Calculated results with some random noise added

Task: estimate the approximate HSE06 result for the Ge_Si-Mg_Si complex in 4H-SiC (space group P63mc).
Answer: ε(+1/0) − E_V 0.19 eV

Task: estimate the approximate HSE06 result for a nearest-neighbor pair of an O vacancy and a vacancy on the O site in zircon (ZrSiO4).
Answer: energy of the -2/-3 transition above the valence band top 5.87 eV

Q: What does approximate HSE06 give for the Al-on-Zr substitution directly beside Ge substituting for Zr in monoclinic ZrO2?
A: The binding energy (positive if they attract) (between neutral defects) is 0.66 eV.

Task: estimate the approximate HSE06 result for the F_O-V_Ge complex in rutile GeO2 (remark: F_O–v_Ge(+1) can rearrange into a lower defect; the host may rearrange around F_O–v_Ge(+1); F_O–v_Ge can rearrange into a lower defect; v_Ge(0) can rearrange into a lower defect; the host may rearrange around v_Ge(0); v_Ge can rearrange into a lower defect).
Answer: binding energy (positive if they attract) (F_O(+1) + v_Ge(0) → F_O–v_Ge(+1)) 1.67 eV

Q: What does approximate HSE06 give for substitutional S on the N sublattice in wurtzite AlN (space group P63mc) (remark: at or just beyond a band edge in HSE06)?
A: The E(0/-1) − E_VBM is 6.03 eV.

Task: estimate the approximate r2SCAN result for C on the N site paired with a N vacancy carrying total charge 0 in Si2N2O (space group Cmc21) (orthorhombic).
Answer: migration barrier (along [0 0 1]) 5.01 eV

Task: estimate the approximate HSE06 result for a nearest-neighbor pair of Ge at a La site and F on the O site in hexagonal La2O3 (space group P-3m1).
Answer: binding energy for F_O(-1) + Ge_La(-3) → F_O–Ge_La(-4) 1.4 eV

Task: estimate the approximate HSE06 result for the Sc_Hf-W_Hf pair in HfZrO4 (space group Pc) (an ordered alloy).
Answer: binding energy (positive if they attract) (Sc_Hf(-1) + W_Hf(0) → Sc_Hf–W_Hf(-1)) 0.17 eV

Task: estimate the approximate HSE06 result for P occupying one Si site with a single B atom replacing Si as its nearest neighbour in β-Si3N4.
Answer: fixed-charge binding energy (q = -2) -0.15 eV

Q: What does approximate HSE06 give for As on Si's site next to P on Si's site in α-quartz SiO2 (remark: the host may rearrange around As_Si–P_Si(0); the host may rearrange around As_Si–P_Si(-2))?
A: The transition level for 0/-2 relative to the VBM is 6.88 eV.

Task: estimate the approximate HSE06 result for P substituting for N immediately neighbouring the Mg-on-Ga substitution in hexagonal GaN (remark: Mg_Ga–P_N can rearrange into a lower defect).
Answer: thermodynamic charge transition level (0/-1) from the valence band 0.9 eV

Task: estimate the approximate HSE06 result for an aluminum vacancy in rhombohedral LaAlO3 (remark: the host may rearrange around v_Al(+2); the host may rearrange around v_Al(+1); a lower state of v_Al(+2) may be missing).
Answer: ε(+2/+1) referenced to the valence band edge 0.24 eV

Task: estimate the approximate HSE06 result for the Fe interstitial and the In_Si substitutional defect on neighbouring sites in c-Si.
Answer: pair binding energy for a Fermi level at mid-gap 1.02 eV

Q: What does approximate HSE06 give for a nearest-neighbor pair of a S_O substitution and C substituting for O in monoclinic HfO2 (space group P21/c) (remark: a level of C_O–S_O may be missing)?
A: The binding energy (positive if they attract) (between neutral defects) is 2.46 eV.

Q: What does approximate HSE06 give for a complex of Cl occupying one O site and Ti occupying one Ga site at nearest-neighbour separation in β-Ga2O3?
A: The neutral-state association energy is 0.31 eV.

Task: estimate the approximate HSE06 result for a V_As vacancy in zinc-blende AlAs (space group F-43m).
Answer: +1/-1 level, VBM-referenced 1.06 eV

Q: What does approximate HSE06 give for a H_i interstitial beside a vacant gallium site in ZB GaAs (remark: v_Ga–H_i can rearrange into a lower defect; v_Ga can rearrange into a lower defect)?
A: The binding energy evaluated at mid-gap is 2.35 eV.

Task: estimate the approximate HSE06 result for F at an O site beside C on the O site in bixbyite In2O3.
Answer: position of the +1/-1 level above the VBM 2.68 eV

Q: What does approximate HSE06 give for a vacant molybdenum site beside niobium at a molybdenum site in 2H-MoS2?
A: The neutral complex dissociation energy is 0.6 eV.

Task: estimate the approximate HSE06 result for interstitial H beside F replacing an O atom in HfSiO4 (space group I41/amd).
Answer: transition level above valence band (+2/0) 3.39 eV

Q: What does approximate r2SCAN give for interstitial carbon diffusion in BN (space group F-43m) (zinc-blende, charge 0)?
A: The hopping barrier for long-range diffusion (in all three dimensions) is 1.92 eV.

Q: What does approximate r2SCAN give for vacancy-assisted Be on Al sites (with V_Al) carrying total charge -4 in θ-Al2O3 (remark: The guest and the vacancy have formal charges of one sign, so they may repel, and be kept together only by the definition)?
A: The migration barrier (along [0 1 0]) is 2.34 eV.

Q: What does approximate r2SCAN give for the +3 state of interstitially diffusing Fe in InGaZnO4 (space group P2/m) (ordered crystalline, unpaired electrons: 5)?
A: The migration barrier (along [0 1 0]) is 1.25 eV.

Task: estimate the approximate HSE06 result for interstitial H as a nearest neighbour of the Ga-on-Cd substitution in zinc-blende CdTe (space group F-43m).
Answer: binding energy at E_F = the conduction band's bottom 1.42 eV